{"formula": "SrCa₂Cu₂", "sg": "C2/c, #15", "xc": "ML-r2SCAN", "predicted bandgap [eV]": 0.0}
{"formula": "Y₂AgPd", "sg": "Fm3̄m, #225", "xc": "ML-r2SCAN", "predicted bandgap [eV]": 0.0}